crystal & space group & case & method & remark & result \\
\hline
YbBaSi₄N₇ & Pmm2 & - & ML-G0W0 with spin-orbit coupling & - & predicted band gap 3.29 eV \\
GaCa₃Si₃ & Imm2 & - & ML-r2SCAN & - & bulk modulus 58 GPa \\
Zr₃Mg₂O₈ & P6₃mc & neutral Zr vacancy, Zr-rich conditions & ML-r2SCAN & - & defect formation energy 14.90 eV \\
ScFeCaO₄ & P4₁22 & - & ML-r²SCAN+U & - & energy of formation -2.96 eV/atom \\
ThAcO₂N & P3̄m1 & - & ML-r²SCAN+rVV10 & - & hole mass 1.60 m_e \\
Si₄Ag₃Sn₂Mo₃ & P4/nmm & neutral Si vacancy, Si-rich conditions & ML-r2SCAN & - & defect formation energy 1.93 eV \\
Tl3In on amorphous Al2O3 & - & - & ML-r2SCAN & a learned potential made the glass & unrelaxed work of separation 0.31 J/m² \\
MoTa₂O₇ & Cm & (001) surface, from the bulk band edges & ML-HSE06 & - & ionization energy 6.81 eV \\